Estimates from a network trained on simulations for known or invented materials.

formula & symmetry & system & functional & remark & result \\
\hline
CdGa2SiP4 & I-42m, No. 121 & - & ML-r2SCAN & - & r2SCAN electronic dielectric constant 10 \\
Sr5SeS4 & C2/m & (510) surface & ML-r2SCAN & - & ionization energy 4.7 eV \\
oxygen & Pnnm, No. 58 & - & ML-r2SCAN & - & αV/3 at 300 K 25 ppm/K \\
NaCl (110) on a rhombohedral Ga2O3 (0001) substrate & - & - & ML-r2SCAN+rVV10 with HSE06 band edges & - & VBM of NaCl relative to Ga2O3 -0.3 eV \\
BiNbO4 & Pbcn & - & ML-r2SCAN & - & static relative permittivity 69 \\
Ca4IrSn8 & Pmm2 & (100) surface & an ML model of the study of adsorption in HSE06 (starting from r2SCAN's structures) & - & E_ads(H) from HSE06 -0.3 eV \\
Mn5Si3As6P4O31 & C2/m & - & ML-HSE06, on the structure from r2SCAN+U+rVV10 & - & optical permittivity ε_opt 3.0 \\
Y6Te3S & C2/m, No. 12 & (310) surface plane & ML-r2SCAN+rVV10 & - & surface formation energy 0.8 J/m2 \\
Sc4TiAl & Cmmm, No. 65 & - & ML-r2SCAN & - & intraband plasma frequency 2.1 eV \\
Mg30NbVO32 & P4/mmm, No. 123 & - & ML-r2SCAN+U & - & effective mass of holes 26 m_e \\
amorphous P23Se42Te35 & - & - & ML-r2SCAN+rVV10 & a learned potential made the glass & elastic modulus 16 GPa \\
AlAs0.875Sb0.125–InP heterointerface on a (001) InP substrate & - & - & ML-HSE06 + spin-orbit coupling & this method failed a lab check & CBM of InP relative to AlAs0.875Sb0.125 -0.4 eV \\
VNb2Te4 & C2/m, No. 12 & - & ML-r2SCAN & - & intraband plasma frequency 1.5 eV \\
GdMg3N3 & P6_3/mmc, No. 194 & neutral V(Mg) defect, Mg-rich growth conditions & ML-r2SCAN & - & E_form 4.3 eV \\
HfMg3VCrO9 & P1 & at 300 K & ML-r2SCAN+U & - & isotopically pure κph 6 W m-1 K-1 \\
Ag5In3 & Cmmm & - & ML-r2SCAN & - & intraband plasma frequency 7.7 eV \\
CrB deposited on GaP (110) & - & - & ML-r2SCAN with HSE06 band edges & this method failed a lab check & Schottky barrier height for electrons 1.1 eV \\
V10P5O & P-31m, No. 162 & - & ML-r2SCAN & - & intraband plasma frequency 2.5 eV \\
β-Al0.5In0.25Ga1.25O3–β-Al0.75In0.25GaO3 heterointerface on a (−201) β-Al1.5In0.25Ga0.25O3 substrate & - & - & an ML model of a dielectric-dependent hybrid + spin-orbit coupling & this method failed a lab check & VBM of β-Al0.5In0.25Ga1.25O3 relative to β-Al0.75In0.25GaO3 0.1 eV \\
CS3 & P-42_1m, No. 113 & - & ML-r2SCANh & - & static relative permittivity 4.8 \\
Mn solute in Ir at 700 K & - & - & ML-r2SCAN & - & grain-boundary segregation free energy ΔG_seg -0.1 eV \\
YScPtGa & Amm2, No. 38 & - & ML-r2SCAN & - & bulk resistivity at room temperature 59 uOhm cm \\
LiLuMgN2 & P3m1, No. 156 & V(N) defect & ML-DD-RSH-CAM & further charges may be stable & (+1/0) CTL above the VBM 3.4 eV \\
β-In0.5Ga1.5O3–β-Al0.5In0.25Ga1.25O3 heterointerface on a (−201) β-Ga2O3 substrate & - & - & an ML model of a dielectric-dependent hybrid + spin-orbit coupling & this method failed a lab check & VBM of β-In0.5Ga1.5O3 relative to β-Al0.5In0.25Ga1.25O3 0.2 eV \\